Estimated by a model fitted to DFT

compound	symmetry	system	functional	remark	result
HfZrO4	Pc	N on O's site next to Si on O's site, an ordered alloy	estimated HSE	shallow levels aren't counted	(+/-) CTL below the CBM 2.11 eV
4H-CSi	-	antisite C on the Si sublattice next to Y at the C position	ML-estimated HSE	shallow levels aren't counted	(2+/+) CTL below the CBM 2.34 eV